# Properties predicted by machine learning

ML-r²SCAN run on LiMg2Nb3B12 [P6/mmm, hexagonal] finished: real part of the dielectric constant at a wavelength of 633 nm = 2
ML-r²SCAN run on ScZn11Ga [C2/m, monoclinic] finished: real part of the dielectric constant at a wavelength of 633 nm = -2